Machine-learning estimates, not calculations

WO3(001)/Y(0001) interface by surrogate r2SCAN+rVV10 (remark: this method failed a lab check: a work of adhesion's change between two substrates) -> work of separation 3.85 J/m²
P6/mmm YGa2(10-11) on Pm-3m KZnF3(110) by surrogate r2SCAN+rVV10 (remark: this method failed a lab check: work of separation) -> work of separation 1.29 J/m²
Pmmn TaNi3(010) on P21/c ZrO2(110) by surrogate r2SCAN+rVV10 (remark: this method failed a lab check: work of separation) -> work of separation 2.15 J/m²
CuAl(10-1) [C2/m] deposited on BaCl2(001) [Pnma] by surrogate r2SCAN+rVV10 (remark: this method failed a lab check: work of separation) -> work of separation 0.57 J/m²
Si3N4(10-10) [P6_3/m] deposited on Bi2Al4O9(010) [Pbam] by surrogate r2SCAN+rVV10 -> work of separation 2.56 J/m²
BiAlO3(11-20) [R3c] deposited on ZnSiN2(010) [Pna2_1] by surrogate r2SCAN+rVV10 -> work of separation 2 J/m²
YbSi2(11-21) [P6/mmm] deposited on ZrS(001) [P4/nmm] by surrogate r2SCAN+rVV10 -> work of separation 0.97 J/m²
PtGeSe(010) [Pca2_1] deposited on PbZrO3(001) [Pbam] by surrogate r2SCAN+rVV10 -> work of separation 0.73 J/m²
Nd2O2Se(01-11) [P-3m1] deposited on LiZnP(110) [F-43m] by surrogate r2SCAN+rVV10 -> work of separation 0.84 J/m²
ZnF2(100) [P4_2/mnm] deposited on CaZnF4(101) [I4_1/a] by surrogate r2SCAN+rVV10 -> work of separation 0.72 J/m²
Fm-3m Ir(111) on P63/mcm Ti5Si3(0001) by surrogate r2SCAN+rVV10 -> work of separation 5.76 J/m²
I41md NbP(101) on Pmmn Ag3Sn(100) by surrogate r2SCAN+rVV10 -> work of separation 2.06 J/m²
YB2(10-11) [P6/mmm] deposited on InGaP2(100) [P-4m2] [zincblende (110)] by surrogate r2SCAN+rVV10 (remark: this method failed a lab check: work of separation) -> work of separation 1.72 J/m²
V3B2(201) [P4/mbm] deposited on Rb2Se(110) [Fm-3m] by surrogate r2SCAN+rVV10 (remark: this method failed a lab check: work of separation) -> work of separation 1.03 J/m²
PdSi(111) [Pnma] deposited on Ti3B4(001) [Immm] by surrogate r2SCAN+rVV10 -> work of separation 3.31 J/m²
R-3m Bi(01-12) on I41/amd Sn(100) by surrogate r2SCAN+rVV10 -> work of separation 0.79 J/m²
Y2BiO2(101) [I4/mmm] deposited on RhTe(10-10) [P6_3/mmc] by surrogate r2SCAN+rVV10 -> work of separation 0.78 J/m²
SrNbO3(100) [Pnma] deposited on YPt3(110) [Pm-3m] by surrogate r2SCAN+rVV10 -> work of separation 3.79 J/m²
La2BiO2(103) [I4/mmm] deposited on FeRh(110) [Pm-3m] by surrogate r2SCAN+rVV10 -> work of separation 1.77 J/m²
LaSe(100) [Fm-3m] deposited on ThRh3(111) [Pm-3m] by surrogate r2SCAN+rVV10 -> work of separation 2.19 J/m²
Fm-3m Ag(100) on R-3m NaScO2(10-14) by surrogate r2SCAN+rVV10 (remark: this method failed a lab check: work of separation) -> work of separation 0.61 J/m²
P4/mmm MnPt(110) on P63/mmc NiSb(10-10) by surrogate r2SCAN+rVV10 -> work of separation 2.3 J/m²
Ir(111) [Fm-3m] deposited on ZnSnF6(01-12) [R-3] by surrogate r2SCAN+rVV10 (remark: this method failed a lab check: work of separation) -> work of separation 0.53 J/m²
NaYS2(0001) [R-3m] deposited on BaTiSi3O9(0001) [P-6c2] by surrogate r2SCAN+rVV10 -> work of separation 0.9 J/m²
Pnma Co2Si(101) on R-3m KLaS2(0001) by surrogate r2SCAN+rVV10 (remark: this method failed a lab check: work of separation) -> work of separation 0.47 J/m²
BaO(100) [Fm-3m] deposited on PbTiO3(100) [Pm-3m] by surrogate r2SCAN+rVV10 -> work of separation 2.93 J/m²
Ru5Si3(110) [Pbam] deposited on SrF2(110) [Fm-3m] by surrogate r2SCAN+rVV10 (remark: this method failed a lab check: work of separation) -> work of separation 0.95 J/m²
RhSi(110)/Pt(111) interface by surrogate r2SCAN+rVV10 (remark: this method has passed no lab check, and failed one on pairs that react) -> work of separation 3.86 J/m²
CuAl(10-1) [C2/m] deposited on Sr2Si(010) [Pnma] by surrogate r2SCAN+rVV10 (remark: this method failed a lab check: work of separation) -> work of separation 2.15 J/m²
InTe(100) [Fm-3m] deposited on V5Si3(110) [I4/mcm] by surrogate r2SCAN+rVV10 -> work of separation 2.2 J/m²
BiGaO3(100) [Pcca] deposited on PtF4(010) [Fdd2] by surrogate r2SCAN+rVV10 -> work of separation 1.06 J/m²
HfSi2(111)/K(110) interface by surrogate r2SCAN+rVV10 (remark: this method has passed no lab check, and failed one on pairs that react) -> work of separation 1.11 J/m²